# Surrogate-model predictions for known or invented materials (not calculations)

We ran ML-r²SCAN on trigonal ScSiTe (space group P-3m1, No. 164) and found that its ΔE_f is -0.81 eV atom⁻¹.
We ran ML-HSE06 on BaPbSiSe4 (space group P21/m) and found that its estimated VBM–CBM gap is 2.67 eV.
When ZnCr5S8 (space group I-4m2) is calculated with ML-r²SCAN, the hole effective mass is 2.47 m_0.
When a dilute Sr solute in In (space group I4/mmm) is calculated with ML-r²SCAN, the E_sol relative to the pure solute element is -1.43 eV.